Sn contact to AlP (110) | ML-r²SCAN with HSE06 band edges (remark: this method failed a lab check) | n-type Schottky barrier 0.77 eV
RhBi2 contact to AlGaAs2 (110) | ML-r²SCAN with HSE06 band edges (remark: this method failed a lab check) | n-type Schottky barrier 0.98 eV
Ti2In5 contact to AlN (0001) | ML-r²SCAN with HSE06 band edges (remark: this method failed a lab check) | n-type Schottky barrier 2.46 eV
ScAu contact to CdTe (001) | ML-r²SCAN with HSE06 band edges (remark: this method failed a lab check) | n-type Schottky barrier 0.21 eV
PdBi2 on GaSb(110) | ML-r²SCAN with HSE06 band edges (remark: this method failed a lab check) | n-type Schottky barrier 0.44 eV
V3Ir contact to Ge (111) | ML-r²SCAN with HSE06 band edges (remark: this method failed a lab check) | n-type Schottky barrier 0.60 eV
VPd3 contact to BP (110) | ML-r²SCAN with HSE06 band edges (remark: this method failed a lab check) | n-type Schottky barrier 1.35 eV
WRh3 contact to InGaP2 (110) | ML-r²SCAN with HSE06 band edges (remark: this method failed a lab check) | n-type Schottky barrier 0.85 eV
La4Rh3 on Si(110) | ML-r²SCAN with HSE06 band edges (remark: this method failed a lab check) | n-type Schottky barrier 0.44 eV
V3Ir contact to H-terminated diamond (111) | ML-r²SCAN with HSE06 band edges (remark: this method failed a lab check) | n-type Schottky barrier 4.41 eV
TaCr2 contact to AlSb (001) | ML-r²SCAN with HSE06 band edges (remark: this method failed a lab check) | n-type Schottky barrier 1.03 eV
NbSn2 contact to α-Ga2O3 (11-20) | ML-r²SCAN with HSE06 band edges (remark: this method failed a lab check) | n-type Schottky barrier 0.76 eV
RhSn contact to AlGaN2 (0001) | ML-r²SCAN with HSE06 band edges (remark: this method failed a lab check) | n-type Schottky barrier 1.57 eV
Cr3Ge contact to GaSb (001) | ML-r²SCAN with HSE06 band edges (remark: this method failed a lab check) | n-type Schottky barrier 0.46 eV
ScNi2Ga on diamond(001) | ML-r²SCAN with HSE06 band edges (remark: this method failed a lab check) | n-type Schottky barrier 4.07 eV
Rh3Se8 contact to CdZnTe2 (001) | ML-r²SCAN with HSE06 band edges (remark: this method failed a lab check) | n-type Schottky barrier 0.97 eV
NbSn2 contact to InAlP2 (001) | ML-r²SCAN with HSE06 band edges (remark: this method failed a lab check) | n-type Schottky barrier 1.17 eV
MnCu2Al contact to diamond (001) | ML-r²SCAN with HSE06 band edges (remark: this method failed a lab check) | n-type Schottky barrier 4.39 eV
TiSi contact to c-BN (001) | ML-r²SCAN with HSE06 band edges (remark: this method failed a lab check) | n-type Schottky barrier 3.16 eV
Zr2Si contact to α-Ga2O3 (0001) | ML-r²SCAN with HSE06 band edges (remark: this method failed a lab check) | n-type Schottky barrier 0.01 eV
WB2 contact to GaP (001) | ML-r²SCAN with HSE06 band edges (remark: this method failed a lab check) | n-type Schottky barrier 1.06 eV
TiAl3 contact to AlGaAs2 (110) | ML-r²SCAN with HSE06 band edges (remark: this method failed a lab check) | n-type Schottky barrier 0.72 eV
ZrOs2 contact to 4H-SiC (0001) | ML-r²SCAN with HSE06 band edges (remark: this method failed a lab check) | n-type Schottky barrier 1.04 eV
NbIr contact to InGaP2 (110) | ML-r²SCAN with HSE06 band edges (remark: this method failed a lab check) | n-type Schottky barrier 0.74 eV
Ti3Rh5 contact to β-Ga2O3 (-201) | ML-r²SCAN with HSE06 band edges (remark: this method failed a lab check) | n-type Schottky barrier 0.04 eV
MoNi3 on InAlAs2(001) | ML-r²SCAN with HSE06 band edges (remark: this method failed a lab check) | n-type Schottky barrier 0.64 eV
TaPt3 contact to BeTe (001) | ML-r²SCAN with HSE06 band edges (remark: this method failed a lab check) | n-type Schottky barrier 2.09 eV
Co2Si on Si(111), with segregated O | ML-r²SCAN with HSE06 band edges (remark: this method failed a lab check) | n-type Schottky barrier 0.55 eV
WB on AlGaN2(0001) | ML-r²SCAN with HSE06 band edges (remark: this method failed a lab check) | n-type Schottky barrier 2.30 eV
ZrNi3 on 6H-SiC(000-1) | ML-r²SCAN with HSE06 band edges (remark: this method failed a lab check) | n-type Schottky barrier 1.13 eV
V2C contact to AlAs (001) | ML-r²SCAN with HSE06 band edges (remark: this method failed a lab check) | n-type Schottky barrier 0.82 eV
LaC2 contact to Si (110), with segregated W | ML-r²SCAN with HSE06 band edges (remark: this method failed a lab check) | n-type Schottky barrier 0.44 eV